Neural-network predictions for possibly hypothetical materials

compound & functional & remark & electron Schottky barrier [eV] \\
\hline
1L-BiOI in contact with niobium carbide (100) & ML-r2SCAN+rVV10 with HSE06 band edges & this method failed a lab check & -0.6 \\
1L-SnSe$_2$ in contact with zirconium(0001) & ML-r2SCAN+rVV10 with HSE06 band edges & this method failed a lab check & 0.6 \\